Estimates, from a fitted model

For each compound: ML-estimated band gap [electron-volts]; ML-estimated elastic modulus [GPa]; ML-estimated thermal conductivity [W/(m K)]
Zr0.6Pt0.4Br3.1 = 2.00 19.4 0.98
Cs2LiYI6 = 4.14 17.6 0.445
AgGaBr4 = 3.90 16.2 0.434
Al0.58In0.42P = 2.33 105 17.4
BaBiBrO2 = 3.48 49.5 1.14
Eu2MnSi2Se6O = 2.23 49.9 1.14
Pd0.99Pt0.01S = 0.98 90 9.8
SrCuSe0.6S0.4F = 2.83 88 1.48